Read every value below as a machine-learned estimate of what the stated method would give, not as a calculation or measurement. Some random noise has been added.

The short answer is that the ML-HSE06 pair binding energy (neutral charge states, negative if unbound) for an extra Na atom between lattice sites and Au at an interstitial site on neighbouring sites in zinc-blende GaP is about 1.44 eV.
Within ML-HSE06, the binding energy (cost of moving the two defects far apart, all species neutral) for cubic BN with an interstitial Cu atom sitting right next to Mo substituting for B comes to 0.7 eV.
For an extra Ru atom between lattice sites paired with the O interstitial at nearest-neighbour distance in BAs (F-43m) (remark: all defects neutral), the pairwise binding energy at the ML-HSE06 level of theory is 0.74 eV.
For interstitial C directly beside the Cu_i defect in quartz-type GeO2 (remark: all defects neutral), the pair binding energy expected from ML-HSE06 is 3.30 eV.
Applied to a single Bi atom replacing Zr in the first coordination shell of a vacant O site in Hf0.5Zr0.5O2 in hafnia's polar orthorhombic form, with Hf and Zr in alternate (001) planes, ML-HSE06 gives the pair dissociation energy (energy needed to split the neutral pair into isolated neutral defects) as 1.70 eV.
Note on C at an interstitial site and an extra Cr atom between lattice sites side by side in zinc-blende ZnS (remark: all defects neutral): defect-pair binding energy with ML-HSE06 is 4.6 eV.
